Output of a DFT surrogate for materials that may not exist (not first-principles results):

| crystal | symmetry | system | method | remark | result |
|---|---|---|---|---|---|
| Zr11Fe4 | P4_2/mnm, tetragonal | - | ML-r2SCAN | - | estimated band gap 0.00 eV |
| Al (aluminium) | Fm-3m, cubic | dilute limit of Pt doping | ML-r2SCAN | - | heat of solution from its element -2.11 eV |
| In2SbAsP2 (011) | Pmmn, orthorhombic | - | ML-LDA | - | surface energy 0.58 J/m2 |
| CdS0.6875Te0.3125/GaSb interface, strained to GaSb (001) | - | - | ML-HSE06 with spin–orbit coupling | this method failed a lab check | electron barrier from the first layer into the second 0.48 eV |
| BaRa3Ge4O12 | R-3, rhombohedral | - | ML-r2SCAN | - | hole mass 6.6 m_e |
| hannayite ((NH4)2Mg3(HPO4)4·8H2O) | - | - | ML-r²SCAN+rVV10 | - | mean electron effective mass 0.52 m_e |
| amorphous La52Zr37Si11 | - | - | ML-r2SCAN | a learned potential made the glass | density 6.15 g/cm³ |
| melt-quenched amorphous GeSbTe (atomic ratio Ge:Sb:Te = 45:6:49) | - | - | ML-r²SCAN+D3 | a learned potential made the glass | formation energy 0.06 eV/atom |
| Na(110)/diamond-type C(110) | - | - | ML-r²SCAN+rVV10 with HSE06 band edges | - | electron barrier 3.79 eV |
| 1L PtTe2 in contact with Td-WTe2 | - | - | ML-r²SCAN+rVV10 | - | unrelaxed work of separation 0.27 J/m² |
| V(110)/ZrO2-ended BaZrO3(001) | - | - | ML-r²SCAN+rVV10 | this method failed a lab check | work of separation 1.97 J/m² |
| 1L SnS in contact with Mo(100) | - | - | ML-r²SCAN+rVV10 | - | unrelaxed work of separation 4.57 J/m² |
| Ta6Ru6SiS23 | P1, triclinic | - | ML-r2SCAN | - | shear modulus 32.2 GPa |
| C13H8AgF3N2O3Se2 | P-1, triclinic | - | ML-r²SCAN+rVV10 | - | hole mass 6.0 m_e |
| F-43m CdTe(100) with a Cmcm CaPtO3(001) overlayer | - | - | ML-r²SCAN+rVV10 with HSE06 band edges | - | valence offset (film less substrate) -0.85 eV |
| melt-quenched amorphous Al17.8Ti10.5Hf4.7Si3.3O63.7 | - | - | ML-r²SCAN with HSE06's shift | a learned potential made the glass; this method failed a lab check | estimated Tauc gap 4.37 eV |
| Pnma TiSi(210) on P63mc AlN(11-20) | - | - | ML-r²SCAN+rVV10 with HSE06 band edges | this method failed a lab check | electron barrier 2.63 eV |
| Cmcm HfGe2(010) on C2/c BiVO4(010) | - | - | ML-r²SCAN+rVV10 with HSE06 band edges | this method failed a lab check | electron barrier 0.27 eV |
| TiOs2O6 | C2/c, monoclinic | - | ML-r²SCAN+rVV10 | - | bulk modulus 234 GPa |
| BaLiBr2Cl | P-31m, trigonal | - | ML-r2SCAN | - | bulk modulus 24.2 GPa |
| In0.5625Ga0.4375As0.875P0.125/Zn0.4375Cd0.5625Se interface, strained to GaSb (001) | - | - | ML-HSE06 with spin–orbit coupling | this method failed a lab check | hole barrier from the first layer into the second 0.78 eV |
| a-HfO2 with a crystalline Ti3AlC4 metal gate | - | - | ML-r2SCAN | a learned potential made the glass; this method failed a lab check | effective work function 3.52 eV |
| K2CrZr2S6 | C2/m, monoclinic | - | ML-r2SCAN | - | formation energy -1.65 eV/atom |
| MgHg4S5 | I-4 | Ce on Hg's site, in the growth that favours it most | ML-r²SCAN+rVV10 with HSE06 band edges | further charges may be stable | formation energy with Fermi level in mid gap 0.75 eV |
| melt-quenched amorphous GaGeS (atomic ratio Ga:Ge:S = 19:38:43) | - | - | ML-r²SCAN+D3 | a learned potential made the glass | estimated gap without tail states 1.58 eV |
| ZnFeSnO4 | P4_122, tetragonal | - | ML-r²SCAN+U | without LO-TO splitting | highest zone-center phonon frequency 650 cm-1 |
| melt-quenched amorphous ZrSiNH (atomic ratio Zr:Si:N:H = 31:13:52:4, density 2.296 g/cm³) | - | - | ML-r²SCAN+rVV10 | a learned potential made the glass | formation energy -1.68 eV/atom |
| Zr3C2Te | P6/mmm | Zr and Te on each other's sites, charge: 0 | ML-r2SCAN | - | energy to exchange two nearby atoms 6.44 eV |
| Na2NiF5 | C2/c, monoclinic | - | ML-r²SCAN+U | - | estimated band gap 1.85 eV |
| 1L SnSe in contact with ZrN(100) | - | - | ML-r²SCAN+rVV10 with HSE06 band edges | this method failed a lab check | electron barrier 0.18 eV |
| WIr2 | Pnma, orthorhombic | - | ML-PBEsol | - | phonon-limited resistivity at 300 K 18.0 μΩ cm |
| BaMnO3 | I4 | at 300 K | ML-r2SCAN | - | isotopically pure lattice thermal conductivity 6.3 W/(m K) |